Estimates from a network trained on simulations (not simulated directly):

Calculations on La in Ti at 650 K with ML-DFT-r2SCAN yield a free energy of segregation to grain boundaries of -0.43 eV.
With ML-DFT-r2SCAN, we obtain for Zn-doped Ag at 750 K a free energy of segregation to grain boundaries of -0.14 eV.